# ML estimates for materials that may not exist

When Cr6N4Ag (Cmcm) is calculated with ML-r²SCAN, the ε″ (interband, 2 eV) is 16.5. When a Ga-on-Ge antisite defect (GaGe) in MgGa2GeP4 (Pmn2_1) (Δμ at the growth limit of lowest defect ΔH_f) is calculated with ML-r2SCAN with HSE06 band edges (remark: further charges may be stable), the E_form at the VBM (q = -1) is 1.17 eV. We ran ML-r²SCAN on BiSeAt (P3m1) and found that its largest frequency gap in the phonon band structure is 8 cm⁻¹. We ran ML-r²SCAN on VPSeSO11 (P-1) and found that its longitudinal wave speed c_L is 4.61 km s⁻¹. When Sc2NbTaC3 (Cmcm) is calculated with ML-r²SCAN, the volume per atom is 13.3 Å3/atom. We ran ML-r2SCAN+rVV10 on the Re(0001)/B2O3(01−11) interface and found that its interfacial distance is 2.19 Å. We ran ML-r²SCAN on AlZn7InGa8Co5 (I-4) and found that its real part of the dielectric function at 633 nm is 5.8. When Ca3Sc2BeTeS6 (P1) is calculated with ML-r²SCAN, the E_coh per atom is 4.93 eV per atom. When Zr4Ge6Mo3N2 (R-3c) is calculated with ML-r²SCAN, the ħω_p (intraband, unscreened) is 2.54 eV. We ran ML-r²SCAN on Nb4MoSi3 (I4/mcm) and found that its largest local moment is 0.254 Bohr magnetons. We ran ML-r2SCAN shifted to the HSE06 gap on TlSnS2Cl (P2_1/m) and found that its index of refraction n for 589 nm light is 2.75. When La12Cu5Sb (Immm) is calculated with ML-r²SCAN, the lowest plasma frequency ω_p is 1.65 eV. When Ba2Rh3Ge5 (Ibam) is calculated with ML-r²SCAN, the ε″ (interband, 5 eV) is 8.26. When Au5InSb (P4/mmm) is calculated with ML-r²SCAN, the reflectivity at the dip wavelength is 62.2 %. We ran ML-r²SCAN on NiZr(AsO4)2 (I-4m2) (300 K) and found that its lattice heat conductivity is 7.6 W m-1 K-1. We ran ML-r2SCAN+rVV10 and r2SCAN on BiInAl2S6 (C2/c) and found that its h⁺ polaron binding energy is 74 meV. We ran ML-r2SCAN+rVV10 on SrCeAsP (R3m) and found that its Young's modulus is 94 GPa. We ran ML-r2SCAN+U on Li4CoF7 (P1) and found that its volume per atom is 10.17 Å3/atom. When Zn3In2Si2Se9 (P-1) is calculated with ML-r2SCAN+rVV10, the stiffness coefficient c33 is 64 GPa. We ran ML-r²SCAN on K2Rb2HIO6 (P-1) and found that its non-SOC r2SCAN band gap is 2.84 eV. We ran ML-r2SCAN shifted to the HSE06 gap on C13H17NO3 (P-1) and found that its n(0) is 1.70. We ran ML-r²SCAN on Pd2CuP (Pnma) and found that its ħω_p (max) is 4.16 eV. When Cs2Rb3HBr3Cl7 (Cc) is calculated with ML-r2SCAN+rVV10 shifted to the HSE06 gap, the refractive index along the c axis at 589 nm is 1.88. When HfTiO4 (P212121) is calculated with ML-r2SCAN + SOC, the SOC-induced conduction-band spin splitting is 2.3 meV.